These calculated values have been blurred a little, so none is exact.

For Bi₃Mn on amorphous ZrO₂ (remark: a learned potential made the glass), we find the approximate r2SCAN unrelaxed work of separation to be about 0.0 J/m².
Note that the approximate r2SCAN unrelaxed work of separation for crystalline Nb₃TiC₄ on amorphous HfO₂, interfacial oxygen 4.5 nm⁻² (remark: a learned potential made the glass) is about 3.45 J/m².
Q: What is the approximate r2SCAN+rVV10 unrelaxed work of separation for the Ag (100)/SnS monolayer contact? A: about 0.8 J/m².
For the unrelaxed work of separation for monolayer h-BN on AuIn2(111), the approximate r2SCAN+rVV10 value is 0.03 J/m².
Using approximate r2SCAN+rVV10, we find that the unrelaxed work of separation for monolayer α-In2Se3 (octahedral In down) on Pt(100) (remark: the sheet didn't stay whole) is about 2.82 J/m².
This section concerns crystalline NiRh on amorphous HfO₂, interfacial oxygen 2 nm⁻² (remark: a learned potential made the glass), whose unrelaxed work of separation in approximate r2SCAN is about 2.2 J/m².
Here the unrelaxed work of separation for crystalline MoTiN2 on amorphous ZrO2 with 4.5 O/nm² between them (remark: a learned potential made the glass) is given by approximate r2SCAN as 5.00 J/m².
Based on approximate r2SCAN, the unrelaxed work of separation for La₃Pt on amorphous SiO₂ (remark: a learned potential made the glass) is estimated at 2.69 J/m².
Applied to crystalline Pd₃Mo on amorphous Al₂O₃, interfacial oxygen 2 nm⁻² (remark: a learned potential made the glass), approximate r2SCAN gives the unrelaxed work of separation as about 2.10 J/m².
Using approximate r2SCAN+rVV10, we find that the unrelaxed work of separation for the Ir (110)/PtSe₂ monolayer contact is 2.19 J/m².
In approximate r2SCAN+rVV10, the unrelaxed work of separation associated with the TaC (100)/MoS₂ monolayer contact is 0.5 J/m².
[approximate r2SCAN+rVV10] The unrelaxed work of separation for the TaSe₂/WSe₂ monolayer contact is about 0.6 J/m².
For the Bi (0001)/HfS₂ monolayer contact, the unrelaxed work of separation at the approximate r2SCAN+rVV10 level of theory is about 0.1 J/m².
Entry for largely disordered Hf₃Pt on amorphous ZrO₂, interfacial oxygen 2 nm⁻² (remark: a learned potential made the glass): approximate r2SCAN unrelaxed work of separation = 4.61 J/m².
System: the W (111)/phosphorene monolayer contact (remark: the sheet didn't stay whole); functional: approximate r2SCAN+rVV10; unrelaxed work of separation: about 5.53 J/m².
Result for the Tl (101̄0)/PtS₂ monolayer contact, approximate r2SCAN+rVV10 level, unrelaxed work of separation: 1.14 J/m².
